At the ML-r2SCAN level, P2Si2W [P6_3/mmc] shows a CBM effective mass of 0.35 m0.

According to ML-r2SCAN+U, Li12MnO7 [P3_2] has a CBM effective mass of 0.67 m0.

At the ML-r2SCAN level, β-boracite (B7ClMg3O13) shows a CBM effective mass of 0.58 m0.

According to ML-r2SCAN, AcO6SbSr2 [Pmmn] has a CBM effective mass of 0.46 m0.

According to ML-r2SCAN+U, Cu5Mo4O30P6Ru [I4/mmm] has a CBM effective mass of 8.0 m0.

At the ML-r2SCAN level, CoO6RhSr [P312] shows a CBM effective mass of 9.2 m0.

At the ML-r2SCAN level, RbCa3BeInF12 [P1] shows a CBM effective mass of 0.82 m0.

According to ML-r2SCAN+rVV10, H14N2O16S3 [P-1] has a CBM effective mass of 2.35 m0.

According to ML-r2SCAN, H5K3Mg [I4/mcm] has a CBM effective mass of 0.94 m0.

According to ML-r2SCAN+rVV10, P6H4ClBrO [P21/c] has a CBM effective mass of 2.30 m0.

According to ML-r2SCAN, B3Ba4LiN6 [P6_3/mmc] has a CBM effective mass of 0.71 m0.

According to ML-r2SCAN+U, F4SnSr [P2_1/c] has a CBM effective mass of 0.94 m0.

At the ML-r2SCAN+rVV10 level, Tl2In3CuI6 [Immm] shows a CBM effective mass of 0.36 m0.

At the ML-r2SCAN+rVV10 level, Ca3GaP3 [Pnma] shows a CBM effective mass of 0.38 m0.

At the ML-r2SCAN level, Ag5Cl2F3 [R-3m] shows a CBM effective mass of 0.37 m0.

According to ML-r2SCAN+U, Sr3Ce2O5Cl2 [I4/mmm] has a CBM effective mass of 0.67 m0.

According to ML-r2SCAN, Ac4Ti3O12 [C2221] has a CBM effective mass of 2.21 m0.

According to ML-r2SCAN, CsCuO6SnTa [F-43m] has a CBM effective mass of 5.1 m0.

According to ML-r2SCAN+rVV10, GaIn2Sb3 [Cc] has a CBM effective mass of 0.050 m0.

At the ML-r2SCAN+U level, F3FeOZn [P2_1/m] shows a CBM effective mass of 29 m0.

According to ML-r2SCAN+rVV10, AgBr3Pb [P-3m1] has a CBM effective mass of 0.50 m0.

At the ML-r2SCAN+rVV10 level, GeMgSe [Pmn2_1] shows a CBM effective mass of 0.260 m0.

According to ML-r2SCAN+rVV10, C20H22AuF6N2O6Sb [P-1] has a CBM effective mass of 7.3 m0.

At the ML-r2SCAN level, As2CaO8Sn [C2/c] shows a CBM effective mass of 0.45 m0.